{"compound": "Au₃TaS₄", "space_group": "P4̄3m, #215", "system": "(211) facet", "method": "ML-RPBE", "H adsorption energy (RPBE) [eV]": 0.35}
{"compound": "Ca3MgAl", "space_group": "Cmcm", "system": "(010) surface", "method": "an ML model of the study of adsorption in HSE06+D4 (starting from r2SCAN's structures)", "energy of adsorption of hydrogen from D4-corrected HSE06 [eV]": -0.73}